Output of a DFT surrogate for materials that may not exist.

a crystalline MoZrN2 gate on amorphous ZrO2, interfacial oxygen 7 nm⁻² was studied in ML-r2SCAN (remark: a learned potential made the glass; this method failed a lab check), where its effective work function equals 4.8 eV.

tetragonal Ga2ZnGeN4 (P-42m, no. 111) was studied in ML-HSE06, where its estimated band gap equals 2.7 eV.

orthorhombic SnPd6Hf (Cmcm, no. 63) was studied in ML-HSE06, where its estimated band gap equals 0.0 eV.

Within ML-r²SCAN with hybrid band edges, the amorphous Ga0.8In0.2O1.29N0.14/InAs heterojunction (remark: a learned potential made the glass; this method failed a lab check) is found to have an electron barrier of 0.9 eV.

Within an ML model of a dielectric-dependent hybrid + SOC, CaSnO3/PbHfO3 on GdScO3(001) (remark: this method failed a lab check) is found to have an electron barrier from the first layer into the second of -0.1 eV.

Within ML-r²SCAN+rVV10 with HSE06 band edges, P-3m1 SiTe2(01-11) on Pbam SnZrO3(011) (remark: this method failed a lab check) is found to have an electron barrier of 1.7 eV.

Within ML-r2SCAN, Ti6PbBi (Pccm) is found to have a shear modulus of 51 GPa.

Within ML-HSE06, triclinic NH4Zn4RhZr3F24 (P1, no. 1) is found to have an estimated band gap of 4.3 eV.

Within ML-r²SCAN with HSE06 band edges, Fe on the Ni site (FeNi) in tetragonal MoNiSO5 (P-42_1c, no. 114) (in the growth that favours it most) (remark: further charges may be stable) is found to have a formation energy with Fermi level in mid gap of 0.7 eV.

the PtGa2–6H-SiC(0001) interface was studied in ML-r²SCAN with HSE06 band edges (remark: this method failed a lab check), where its electron barrier equals 1.4 eV.

Al13B2RhS2 (Immm) was studied in ML-PBEsol, where its shear modulus equals 51 GPa.

an orthorhombic Ba3CaZnSiAu(010) slab (Cmcm, no. 63) was studied in an ML model of the study of adsorption in HSE06 (starting from r²SCAN's structures), where its adsorption energy of Cl by HSE06 equals -2.7 eV.

a monoclinic Ba2SiSe4(010) slab (P2_1/m, no. 11) (from the bulk band edges) was studied in ML-HSE06, where its ionization potential equals 6.0 eV.

Within ML-r2SCAN, YCuCd (P4/nmm) is found to have a bulk modulus of 71 GPa.

Within ML-HSE06, on the structure from r²SCAN+U, MgTiO3 (P21) is found to have an electronic permittivity of 4.2.

Within ML-r2SCAN, a largely disordered Au3Ta gate on amorphous Al2O3, interfacial oxygen 4.5 nm⁻² (remark: a learned potential made the glass; this method failed a lab check) is found to have an effective work function of 5.3 eV.